Surrogate-model predictions

compound  symmetry  system  theory  result
theta-Al2O3  C2/m  B_Al-Ni_i pair  ML-estimated HSE06  complex binding energy with E_F at the conduction band's bottom 0.87 eV
β-Ga2O3  -  substitutional As on the O sublattice paired with a Cl atom occupying an O site  ML-estimated HSE06  neutral binding energy 2.05 eV
diamond cubic Si  Fd-3m  extra, interstitial Cu atom paired with an extra, interstitial Li atom  ML-HSE06  pair binding energy (Cu_i(0) + Li_i(+1) + e⁻ → Cu_i–Li_i(0)) 0.41 eV
low quartz (SiO2)  -  Ga substituting for Si next to a Cr interstitial  ML-HSE06  energy released by the reaction Ga_Si(-1) + Cr_i(0) → Ga_Si–Cr_i(-1) 0.41 eV
wurtzite AlN  -  Sr_Al-Y_Al complex  ML-predicted HSE06  neutral-state association energy 0.05 eV
4H-SiC  -  Mg at a site normally held by Si paired with Sb substituting for Si at nearest-neighbour distance  surrogate HSE06  binding energy (positive if they attract) (Mg_Si(-2) + Sb_Si(+1) → Mg_Si–Sb_Si(-1)) 0.84 eV
monoclinic HfO2  -  tin replacing a hafnium atom beside lithium on the hafnium site  ML-HSE06  neutral binding energy 0.25 eV
quartz-type GeO2  -  nearest-neighbor pair of an extra, interstitial Ni atom and P substituting for O  ML-predicted HSE06  defect-pair binding energy for P_O(+1) + Ni_i(+1) → P_O–Ni_i(+2) 0.63 eV
baddeleyite (ZrO2)  -  first-neighbour pair formed by Cd occupying one Zr site and the Mn_i defect  ML-estimated HSE06  complex binding energy with E_F at the conduction band's bottom 0.05 eV
wurtzite GaN  P63mc  one N atom in an interstitial position and the O interstitial on neighbouring sites  ML-predicted HSE06  complex binding energy with E_F at the conduction band's bottom 0.29 eV
α-SnO  P4/nmm  substitutional Ga on the Sn site in the first coordination shell of interstitial C  surrogate HSE06  pair binding energy at total charge +1 1.22 eV
zincite (ZnO)  -  complex of As replacing an O atom and a V_O vacancy  ML-HSE06  binding energy for As_O(+1) + v_O(+2) → As_O–v_O(+3) -0.21 eV